Estimated by a model fitted to DFT

Calculations on the Co-F pair (Co_i–F_O) in monoclinic hafnium dioxide with ML-predicted hybrid DFT (HSE06) (remark: shallow levels aren't counted) yield a (0/-2) transition level above the valence band of 5.44 eV.
Calculations on a vanadium interstitial paired with a Cu interstitial in 4H-silicon carbide (P63mc, No. 186) with ML-estimated hybrid DFT (HSE06) yield a binding energy for (Cu_i–vanadium_i)• formed from Cu_i• + vanadium_i× (energy released on pairing) of 0.92 eV.